| Formula | Symmetry | Theory | Estimated E_g [eV] |
|---|---|---|---|
| Ga7Bi24LuO48 | Cm | ML-HSE06 hybrid DFT | 3.37 |
| Ti6RbCsS6 | P6_3/m | ML-HSE06 hybrid DFT | 0.00 |
| Zn3LaH9 | C222_1 | ML-DD-r2SCANH with spin-orbit coupling | 4.37 |
| LiSO3F | C2/m | ML-HSE06 hybrid DFT | 8.24 |
| PbLaNb2O3N3 | Pc | ML-HSE06 hybrid DFT | 2.19 |
| ZrCrKS4 | Pm | ML-DD-RSH-CAM with spin-orbit coupling | 2.44 |
| Sc14CaAs9Se6 | P-3m1 | ML-HSE06 hybrid DFT | 0.00 |
| Ba2CdUO6 | Fm-3m | ML-HSE06 hybrid DFT | 3.87 |
| Na2Rh2US6 | C2/m | ML-HSE06 hybrid DFT | 1.91 |
| BaIn2Te4 | I-4 | an ML model of an optimally tuned hybrid with spin-orbit coupling | 2.07 |
| NaMnAg2Br6 | P1 | ML-HSE06 hybrid DFT | 0.00 |
| MgPd3O7 | P-1 | ML-PBE0 | 3.18 |